Rough figures, taken from calculations and perturbed at random.

Entry for BiCd on amorphous Al2O3 (remark: a learned potential made the glass): approximate DFT (r2SCAN) unrelaxed W_sep = about 0.64 J/m².
Approximate r2SCAN+rVV10 puts the unrelaxed work of adhesion for monolayer ZrSe3 on TiSe2 at about 0.28 J/m².
Result for PdSe2 monolayer on a TiN(110) electrode (remark: the sheet didn't stay whole), approximate r2SCAN+rVV10 level, unrelaxed work of adhesion: about 2.27 J/m².
We report the approximate DFT (r2SCAN) unrelaxed W_sep for Ni3Zr deposited on amorphous HfSiO4 (remark: a learned potential made the glass) as 1.7 J/m².
For InSe monolayer on a Nb2CS2 electrode, the unrelaxed work of adhesion expected from approximate r2SCAN+rVV10 is about 0.64 J/m².
The approximate DFT (r2SCAN) value of the unrelaxed W_sep for crystalline NbZrN2 deposited on amorphous ZrO2, interfacial oxygen 7 nm⁻² (remark: a learned potential made the glass) is about 3.99 J/m².
